Within ML-r²SCAN, the MgCu2/AlSb(001) metal-semiconductor junction is found to have an interfacial energy per unit area (γ_int) of 0.58 J/m².
amorphous Si54Ta43Mo3 oxide was studied in ML-r²SCAN+rVV10 (remark: a learned potential made the glass), where its mass density equals 4.63 g/cm^3.
Within ML-r²SCAN, ScSeF (P21/m, no. 11) is found to have a low-frequency dielectric constant of 14.8.
Within ML-r²SCAN+U, MgMnGaO4 (P4122, no. 91) is found to have a bulk modulus B0 of 177 GPa.
In0.6875Ga0.3125As/AlAs on InP(001) was studied in ML-HSE06+SOC (remark: this method failed a lab check), where its conduction band step from In0.6875Ga0.3125As to AlAs equals 0.72 eV.
The (Ca_Si + Si_Ca) defect complex in Ca2Si (Fm-3m, no. 225) (charge: 0) was studied in ML-r²SCAN, where its antisite pair formation energy (nearby sites) equals 5.14 eV.
Within ML-r²SCAN, a (0001) slab of Ge4Se3S (R3m, no. 160) is found to have a valence band maximum below the vacuum level of 4.69 eV.
A (110) slab of Hf(BH4)4 (P-43m, no. 215) was studied in ML-r²SCAN+rVV10, where its valence band maximum below the vacuum level equals 8.33 eV.